olivine-type ZnNa2Cl4 was studied in ML-r2SCAN (remark: without LO-TO splitting), where its highest optical phonon frequency at Γ equals 310 cm⁻¹. The (1 2 1) face of Ga2HgSiSb4 in I-4 was studied in ML-r2SCAN, where its specific surface energy equals 0.5 J/m^2. Sn3PdSe2 in I4/mmm was studied in ML-r2SCAN, where its bulk modulus equals 65 GPa. NH4(HF)3F in R3c was studied in ML-r2SCAN, where its ε_elec from r2SCAN equals 1.9. Within ML-HSE06 on a learned potential's paths, K diffusion via vacancies in In2K3Te4 in P-1 (ion charge: 1, path: the easiest) is found to have a migration energy barrier of 0.4 eV. Within ML-r²SCAN and r²SCAN+rVV10, Na15Rb3B8As8P6 in P3m1 is found to have a clamped-ion dielectric permittivity ε(∞) of 5.0. Within ML-HSE06 + SOC, SiGe (Ge content 96.875%)/In0.125Al0.875As0.9375Sb0.0625, strained to Si0.25Ge0.75 (001) (remark: this method failed a lab check) is found to have a valence band offset Ev(first layer) − Ev(second layer) of 0.9 eV. Fe7SiPt6Rh6 in R3 was studied in ML-r2SCAN, where its elastic shear modulus equals 76 GPa.